| formula | theory | remark | ΔEc (Al0.6Zn0.4O1.3 relative to WS2) [eV] |
|---|---|---|---|
| interface between Al0.6Zn0.4O1.3 and ML WS2 | ML-r2SCAN with hybrid band edges | a learned potential made the glass; this method failed a lab check | 1.25 |